README: all listed values are machine-learned estimates of what the stated method would give and should not be cited as calculations or measurements. Some random noise has been added.

ML-HSE06 puts the E$_{bind}$ (neutral defects, positive means attraction) for the Ti-H pair (Ti$_{C}$–H$_{C}$) in diamond (carbon) at 6.1 eV.
At the ML-HSE06 level, the neutral-pair binding energy (positive when the pair is more stable than its separate neutral parts) for the Cu adatom and one Nb atom in place of a host Mo atom side by side in 1L-MoSe$_2$ is 2.09 eV.
The entry for the complex formed by a Hf interstitial and a Cr interstitial (Hf_{i}–Cr_{i}) in h-BN records the ML-HSE06 association energy for neutral pair from neutral constituents (isolated defects minus complex) as about 1.7 eV.
Modelling Sr on Mg's site next to Zr on Mg's site in MgO (Fm-3m) with ML-HSE06, one finds that the binding energy Eb (positive if bound) for neutral defects is about 0.9 eV.
